| Formula | Functional | Remark | Density [g/cm³] |
|---|---|---|---|
| amorphous (Al₂O₃)₀.₄₃₂(SrO)₀.₄₈₅(La₂O₃)₀.₀₈₃ | ML-r2SCAN+rVV10 | a learned potential made the glass | 3.95 |
| amorphous Sb₅₅Se₃₃S₁₂ | ML-r2SCAN+rVV10 | a learned potential made the glass | 5.32 |
| amorphous In21As24Zn13Se42 | ML-r2SCAN+rVV10 | a learned potential made the glass | 5.28 |
| amorphous Co74B19Nb7 | ML-r2SCAN meta-GGA | a learned potential made the glass | 8.44 |
| amorphous In₃₈Se₂₃S₃₉ | ML-r2SCAN+rVV10 | a learned potential made the glass | 4.86 |
| amorphous Hf53Ge20Ta16Zr11 oxide | ML-r2SCAN+rVV10 | a learned potential made the glass | 7.70 |
| amorphous (Ta₂O₅)₀.₅₄₇(P₂O₅)₀.₁₆₂(TeO₂)₀.₂₉₁ | ML-r2SCAN+rVV10 | a learned potential made the glass | 6.17 |
| amorphous (In₂O₃)₀.₄₄₉(ZnO)₀.₃₀₄(SnO₂)₀.₂₄₆ | ML-r2SCAN+rVV10 | a learned potential made the glass | 6.65 |
| amorphous Ta40Al35Zr25 oxide | ML-r2SCAN+rVV10 | a learned potential made the glass | 6.02 |
| amorphous Ga53Nb26Bi21 oxide | ML-r2SCAN+rVV10 | a learned potential made the glass | 5.73 |
| amorphous Pb34Cu27Si24Hf15 oxide | ML-r2SCAN+rVV10 | a learned potential made the glass | 6.62 |
| amorphous Zr68N23Si4W5 | ML-r2SCAN meta-GGA | a learned potential made the glass | 6.94 |
| amorphous (ZnO)₀.₆₅₈(Ga₂O₃)₀.₁₆₈(Al₂O₃)₀.₀₉₄(In₂O₃)₀.₀₈₁ | ML-r2SCAN+rVV10 | a learned potential made the glass | 5.26 |
| amorphous Ta59Sc41 oxide | ML-r2SCAN+rVV10 | a learned potential made the glass | 6.65 |
| amorphous Ge19As11Se70 | ML-r2SCAN+rVV10 | a learned potential made the glass | 4.19 |
| amorphous (SiO₂)₀.₈₄(Al₂O₃)₀.₀₄₈(HfO₂)₀.₀₉₆(P₂O₅)₀.₀₁₆ | ML-r2SCAN+rVV10 | a learned potential made the glass | 2.76 |
| amorphous (Bi₂O₃)₀.₄₁₅(Al₂O₃)₀.₂₁₁(HfO₂)₀.₃₇₄ | ML-r2SCAN+rVV10 | a learned potential made the glass | 7.77 |
| Fe₅₆Zn₂₇P₁₇ glass | ML-r2SCAN meta-GGA | a learned potential made the glass | 7.13 |
| amorphous Ge₄As₂₈Sb₂₃Te₄₅ | ML-r2SCAN+rVV10 | a learned potential made the glass | 5.61 |
| amorphous W61La30Si9 oxide | ML-r2SCAN+rVV10 | a learned potential made the glass | 5.79 |
| amorphous Si₁₅As₄₅Sb₁₅Te₂₅ | ML-r2SCAN+rVV10 | a learned potential made the glass | 4.96 |
| amorphous Ge₆₂Te₁₇Se₂₁ | ML-r2SCAN+rVV10 | a learned potential made the glass | 5.16 |
| amorphous (SiO₂)₀.₈₆(BaO)₀.₀₉(GeO₂)₀.₀₅ | ML-r2SCAN+rVV10 | a learned potential made the glass | 2.66 |
| amorphous (Al₂O₃)₀.₅₅(B₂O₃)₀.₃₉(K₂O)₀.₀₆ | ML-r2SCAN+rVV10 | a learned potential made the glass | 2.54 |